Machine-learning estimates, not calculations

With ML-predicted DFT-HSE06, we obtain for the Y_Ga–Cd_Ga complex in wurtzite gallium(III) nitride (P6₃mc) (remark: shallow levels aren't counted) a (0/1−) acceptor level above the valence band of 0.5 eV.
Calculations on the I_O–As_O complex in ferroelectric orthorhombic hafnia with ML-estimated DFT-HSE06 (remark: shallow levels aren't counted) yield a (8+/6+) transition level above the valence band of 0.68 eV.
With surrogate DFT-HSE06, we obtain for the V_Hf–Fe_Hf complex in HfZrO₄ (HZO) (Pc) (ordered mixed crystal) (remark: shallow levels aren't counted) a (1+/0) donor level above the valence band of 0.74 eV.